# Surrogate-model predictions for materials that may not exist (not simulated directly)

amorphous Si-Te-In-Ge (30 at.% Te, 10 at.% In and 8 at.% Ge, balance Si) | ML-r²SCAN (remark: a learned potential made the glass) | static dielectric constant 18
tetragonal PtHf2Si2(111) slab (P4/mbm) | ML-RPBE | DFT-RPBE adsorption energy E_ads of N -1.4 eV